# Learned estimates of DFT results for possibly hypothetical materials

With ML-r2SCAN+rVV10, we obtain for the Tl6PbI8(1 0 0) surface [No. 225] an ionization energy of 5.7 eV.
Calculations on the ordered Ga0.5Al1.5O3(11-21) surface [No. 150] with ML-r2SCAN+U+rVV10 yield an ionization energy of 7.0 eV.
With ML-r2SCAN+rVV10, we obtain for the SbN2(1 0 0) surface [No. 15] an ionization energy of 5.0 eV.
With ML-r²SCAN, we obtain for the GaP(10-11) surface [No. 186] an ionization energy of 5.4 eV.
With ML-r2SCAN+U+rVV10, we obtain for the Li2MnF6(22-43) surface [No. 146] an ionization energy of 9.6 eV.
Calculations on the (0001) surface of ScBi2Te2RhO12 [P-31c] with ML-r2SCAN+rVV10 yield an ionization energy of 4.8 eV.
Calculations on the Ba(GaF4)2(0 0 1) surface [No. 12] with ML-r2SCAN+rVV10 yield an ionization energy of 9.1 eV.
Calculations on the RbNaAl2Cl8(0001) surface [No. 148] with ML-r2SCAN+rVV10 yield an ionization energy of 7.7 eV.
With ML-r2SCAN+U, we obtain for the Pb2Ti3O8(1 0 0) surface [No. 12] an ionization energy of 5.1 eV.
Calculations on the LiCo3O6(1 3 1) surface [No. 12] with ML-r²SCAN yield an ionization energy of 5.9 eV.
Calculations on the (10-10) surface of Ba2Mg(CO3)3 [P31c] with ML-r²SCAN yield an ionization energy of 5.2 eV.
With ML-r²SCAN, we obtain for the TaV3O10(1 0 1) surface [No. 75] an ionization energy of 8.0 eV.
With ML-r2SCAN+rVV10, we obtain for the FrBeSb(11-24) surface [No. 194] an ionization energy of 3.3 eV.
Calculations on the Rb2AgSb(1 0 0) surface [No. 63] with ML-r²SCAN yield an ionization energy of 1.9 eV.
With ML-r2SCAN+U, we obtain for the GdNdV2O8(1 0 0) surface [No. 119] (remark: 4f levels left out) an ionization energy of 7.5 eV.
Calculations on the (010) surface of Ga3AsP2 [Cc] with ML-r2SCAN+rVV10 yield an ionization energy of 5.4 eV.